Machine-learning estimates, not calculations

We ran ML-predicted HSE06 on an As substitutional on O adjacent to interstitial F (As_O–F_i) in hafnium oxide (Pca21, No. 29) and found that its complex binding energy (As_O^+ + F_i^- ⇌ (As_O–F_i)^0, positive means attraction) is 1.24 eV.